{"compound": "Sn dissolved in Ag at 650 K", "method": "ML-r2SCAN", "free energy of segregation to grain boundaries [eV]": -0.14}
{"compound": "As dissolved in Mo at 750 K", "method": "ML-r2SCAN", "free energy of segregation to grain boundaries [eV]": -1.20}
{"compound": "Bi in Ni at 650 K", "method": "ML-r2SCAN", "free energy of segregation to grain boundaries [eV]": -1.15}
{"compound": "O dissolved in Ti at 650 K", "method": "ML-r2SCAN", "free energy of segregation to grain boundaries [eV]": -0.08}
{"compound": "Ca dissolved in Cu at 650 K", "method": "ML-r2SCAN", "free energy of segregation to grain boundaries [eV]": -1.36}
{"compound": "In in Ni at 900 K", "method": "ML-r2SCAN", "free energy of segregation to grain boundaries [eV]": -0.72}
{"compound": "Sn in Rh at 700 K", "method": "ML-r2SCAN", "free energy of segregation to grain boundaries [eV]": -0.53}
{"compound": "Cr dissolved in Ag at 800 K", "method": "ML-r2SCAN", "free energy of segregation to grain boundaries [eV]": -0.03}
{"compound": "Sr dissolved in Ir at 400 K", "method": "ML-r2SCAN", "free energy of segregation to grain boundaries [eV]": -2.28}
{"compound": "V dissolved in Mo at 800 K", "method": "ML-r2SCAN", "free energy of segregation to grain boundaries [eV]": -0.01}
{"compound": "Na in Ir at 500 K", "method": "ML-r2SCAN", "free energy of segregation to grain boundaries [eV]": -0.96}
{"compound": "Ti in Pd at 500 K", "method": "ML-r2SCAN", "free energy of segregation to grain boundaries [eV]": -0.03}
{"compound": "In dissolved in Au at 450 K", "method": "ML-r2SCAN", "free energy of segregation to grain boundaries [eV]": -0.27}
{"compound": "Zr in Ta at 550 K", "method": "ML-r2SCAN", "free energy of segregation to grain boundaries [eV]": -0.54}
{"compound": "Pd in Ti at 750 K", "method": "ML-r2SCAN", "free energy of segregation to grain boundaries [eV]": -0.32}
{"compound": "P dissolved in Pt at 400 K", "method": "ML-r2SCAN", "free energy of segregation to grain boundaries [eV]": -1.49}